Machine-learning estimates, not calculations

When a defect pair of a substitutional germanium impurity at the aluminum site and a substitutional tin impurity at the aluminum site in alpha-aluminum(III) oxide (#167) is calculated with estimated HSE06 (remark: shallow levels aren't counted), the (-4/-2) thermodynamic transition level below the conduction band edge is 0.18 eV.
When a defect pair of a substitutional phosphorus impurity at the silicon site and interstitial chromium in 3C-carborundum (#216) is calculated with ML-HSE06, the E_bind (EF at midgap, positive means attraction) is -0.3 eV.
We ran ML-estimated HSE06 on a defect pair of a substitutional rhenium impurity at the zinc site and interstitial copper in ZnSe (zinc monoselenide) (remark: shallow levels aren't counted) and found that its (0/+1) thermodynamic transition level above the valence band edge is 1.81 eV.
We ran ML-estimated HSE06 on interstitial Cl next to interstitial F in wurtzite BeO (P63mc) (remark: shallow levels aren't counted) and found that its (+1/+2) thermodynamic transition level above the valence band edge is 0.4 eV.
When iodine hopping between interstitial positions in Si (elemental silicon) (singly positive) is calculated with ML-HSE06, the migration barrier is 1.89 eV.
We ran estimated HSE06 on Sn on Y's site next to Zr on Y's site in cubic Y2O3 (Ia-3) and found that its E_bind ((Sn_Y–Zr_Y)^{-1} from Sn_Y^{-1} + Zr_Y^{0}, positive means attraction) is 0.49 eV.
When titanium hopping between interstitial positions in zinc-blende ZnS (singly positive) is calculated with ML-estimated r2SCAN, the migration barrier is 1.3 eV.
We ran ML-estimated HSE06 on F on Sb's site next to La on Ga's site in zinc-blende GaSb (F-43m) and found that its E_bind ((F_Sb–La_Ga)^{+2} from F_Sb^{+2} + La_Ga^{0}, positive means attraction) is 1.06 eV.
We ran ML-estimated r2SCAN on In migration by the vacancy mechanism in Nb (Im-3m) (bcc, on Nb's site, paired with a vacancy of Nb) and found that its migration barrier is 1.09 eV.
We ran surrogate HSE06 on a defect pair of a substitutional germanium impurity at the gallium site and a substitutional rhenium impurity at the gallium site in InGaZnO4 (indium gallium zinc oxide) (#10) (ordered mixed crystal) and found that its E_bind ((Ge_Ga–Re_Ga)^{+1} from Ge_Ga^{+1} + Re_Ga^{0}, positive means attraction) is 0 eV.
We ran estimated r2SCAN on nitrogen hopping between interstitial positions in monoclinic zirconium(IV) oxide (net charge +5) and found that its migration barrier is 1.52 eV.
When a defect pair of a substitutional aluminum impurity at the gallium site and a substitutional rhenium impurity at the gallium site in β-gallium sesquioxide is calculated with ML-predicted HSE06, the E_bind (neutral defects, positive means attraction) is -0.02 eV.
We ran ML-HSE06 on a defect pair of a substitutional cadmium impurity at the tin site and a substitutional yttrium impurity at the tin site in α-tin(II) oxide (#129) (remark: shallow levels aren't counted) and found that its (-1/+1) thermodynamic transition level above the valence band edge is 0.2 eV.
We ran surrogate HSE06 on a defect pair of a substitutional arsenic impurity at the indium site and a substitutional iodine impurity at the phosphorus site in InP (indium monophosphide) and found that its E_bind ((As_In–I_P)^{+2} from As_In^{0} + I_P^{+2}, positive means attraction) is 0.86 eV.
When sulfur hopping between interstitial positions in AlAs (aluminium arsenide) (net charge 0) is calculated with ML-estimated r2SCAN, the migration barrier is 1.06 eV.
When a defect pair of a substitutional silicon impurity at the nitrogen site and a substitutional yttrium impurity at the boron site in BN (boron nitride) (#216) is calculated with surrogate HSE06, the E_bind (neutral defects, positive means attraction) is 0.61 eV.
We ran ML-estimated HSE06 on molybdenum hopping between interstitial positions in ZnO (zinc monoxide) (singly positive) and found that its migration barrier is 0.94 eV.
When a defect pair of a substitutional boron impurity at the cerium site and a substitutional scandium impurity at the cerium site in ceria (ceric oxide) is calculated with ML-HSE06, the E_bind ((B_Ce–Sc_Ce)^{+1} from B_Ce^{+1} + Sc_Ce^{0}, positive means attraction) is 1.05 eV.
We ran surrogate HSE06 on a defect pair of sulfur on a lattice site and interstitial lithium in C (carbon) (#227) and found that its E_bind (neutral defects, positive means attraction) is 2.78 eV.
When a defect pair of a substitutional gallium impurity at the zinc site and a substitutional indium impurity at the zinc site in ZnTe (zinc telluride) is calculated with surrogate HSE06, the E_bind ((Ga_Zn–In_Zn)^{0} from Ga_Zn^{-1} + In_Zn^{+1}, positive means attraction) is 0.44 eV.
We ran ML-predicted HSE06 on a defect pair of a substitutional copper impurity at the hafnium site and a substitutional nitrogen impurity at the oxygen site in polar orthorhombic hafnium(IV) oxide (#29) and found that its E_bind ((Cu_Hf–N_O)^{+3} from Cu_Hf^{0} + N_O^{+3}, positive means attraction) is 3.58 eV.
When a defect pair of a substitutional carbon impurity at the gallium site and a substitutional tin impurity at the gallium site in CuAu-I ordered InGaAs2 (ordered mixed crystal) is calculated with ML-estimated HSE06 (remark: shallow levels aren't counted), the (+1/+2) thermodynamic transition level below the conduction band edge is 0.04 eV.
We ran estimated HSE06 on Zn on Sn's site next to interstitial Na in rutile SnO2 (P42/mnm) (remark: shallow levels aren't counted) and found that its acceptor ionization energy (-1/0) is 0.82 eV.
When a defect pair of a substitutional phosphorus impurity at the hafnium site and interstitial iron in HfSiO4 (hafnium(IV) silicate) (#141) is calculated with estimated HSE06, the E_bind ((P_Hf–Fe_i)^{0} from P_Hf^{-1} + Fe_i^{+1}, positive means attraction) is 2.55 eV.